However they are worded, all statements below give machine-learned estimates of the named method's results, not calculations or measurements. Some random noise has been added.

Within estimated r2SCAN, the solute segregation energy (energy with the dopant at its preferred interface site less that with it in the semiconductor) for Ta at an interstitial site at the buried interface of Hf3Ge2-covered Si (001) (remark: an idealized interface) comes to -2.9 eV.
Turning to an interface between AuCu and Si (001) containing interstitial Nb (remark: an idealized interface), the estimated r2SCAN interface segregation energy (lowest-energy interface site minus semiconductor bulk site) amounts to -1.4 eV.
Estimated r2SCAN relaxed work of separation for the In (101)/MnP-structured NiSi (011) junction incorporating H at a coverage of 1.18 ML (remark: not checked against measurements): about 0.08 J m⁻².
Density functional theory with estimated HSE06 puts the sequential binding energy (energy with which the preformed neutral cluster holds one further neutral interstitial) for a single As3V defect in diamond cubic Si (Fd-3m) with an interstitial Fe atom attached at about 2.52 eV.
Evaluating the relaxed work of separation (cost per unit area of detaching the film, with the impurity on the more favourable face) for the TiAl (101)-on-Hf-terminated orthorhombic perovskite-structured SrHfO3 (101) interface carrying an amount of S equivalent to 0.85 ML (remark: this method failed a lab check: a work of adhesion's change between two substrates) with estimated r2SCAN+rVV10 gives about 0.8 J m⁻².
